These calculated values have been blurred a little, so none is exact

| crystal | symmetry | system | method | remark | result |
|---|---|---|---|---|---|
| monoclinic ZrO2 | P21/c | Sc on Zr's site next to interstitial H | approximate DFT-HSE06 | - | association energy (Sc_Zr⁰ + Hᵢ¹⁺ -> (Sc_Zr–Hᵢ)¹⁺, positive = bound) 0.07 eV |
| m-HfO₂ | - | N on the O site adjacent to Sn on the Hf site | approximate DFT-HSE06 | - | association energy (Fermi energy at mid-gap, positive = bound) 0.17 eV |
| zinc-blende ZnSe | F-43m | Al on Zn's site next to Al on Zn's site | approximate DFT-HSE06 | at or just beyond a band edge in HSE06 | (0/2+) transition level above the valence band 2.97 eV |
| Al₅Y₃O₁₂ | #230 | Gaᵢ migration, garnet, +3 charge state | approximate DFT-r2SCAN | - | migration barrier in all three dimensions 0.98 eV |
| α-Al₂O₃ | #167 | Zn on the Al site adjacent to Zr on the Al site | approximate DFT-HSE06 | - | (0/1+) donor level above the valence band 1.22 eV |
| c-BN | - | Mg on the B site adjacent to interstitial H | approximate DFT-HSE06 | - | (0/1+) donor level above the valence band 0.24 eV |
| ordered Hf₀.₅Zr₀.₅O₂ | #7 | Al on the Zr site adjacent to La on the Hf site, compositionally ordered alloy | approximate DFT-HSE06 | the host may rearrange around Al_Zr–La_Hf(0) | (2−/0) transition level above the valence band 1.67 eV |
| Au | - | Heᵢ migration | approximate DFT-r2SCAN | The final single points moved r2SCAN's barrier by -0.08 eV, so it depends on the k-points, or on which electronic state a run finds | migration barrier in all three dimensions 0.15 eV |
| wurtzite GaN | P63mc | Ge on Ga's site next to Li on Ga's site | approximate DFT-HSE06 | - | association energy (neutral defects, positive = bound) 4.01 eV |
| AlN | - | Y on the Al site | approximate DFT-HSE06 | - | (0/1+) donor level above the valence band -0.16 eV |
| Si | - | Ge substitutional adjacent to a Pt substitutional | approximate DFT-HSE06 | - | (1+/2+) double donor level above the valence band 0.28 eV |
| ZnTe | - | Sᵢ migration, -2 charge state | approximate DFT-r2SCAN | - | migration barrier in all three dimensions 0.64 eV |